Estimates, from a fitted model

For each compound: ML-estimated lattice parameter [Å]; ML-estimated Debye temperature Θ_D [K]; ML-estimated modulus of elasticity [GPa]
Nd-Pt-Co-In compound NdPt0.4Co1.6In (#194): 6.05 230 100
V2P0.48As0.52C (#194): 3.11 640 330
KYbTe2 (potassium ytterbium telluride) (#166): 4.47 160 41
Zr-Ru-Sn compound Zr6RuSn2 (#189): 8.0 290 140
Gd2Cu4As3 (P-62m): 6.9 260 110
LuMn6Al1.77Ge4.23 (lutetium manganese aluminum germanide) (#191): 5.13 440 190
Ce4Ag2As5 (cerium silver arsenide) (#164): 4.50 240 90
Y-Bi compound YBi2 (#227): 5.75 160 62
TmLuSb4 (thulium lutetium antimonide) (#216): 5.63 210 80
Gd-Tl compound Gd3Tl (#221): 4.86 170 62
Li-Ni-Sn compound Li2NiSn (#225): 6.3 340 90
Cr2SiW3 (#213): 7.2 390 350
CuH4Pb2(BrO2)2 (#99): 5.84 200 34
MgNiIn4 (F-43m): 7.4 230 77
NbNiGe (niobium nickel germanide) (#189): 5.93 390 230
Nd-Os-Bi compound NdOs4Bi12 (#204): 9.6 170 80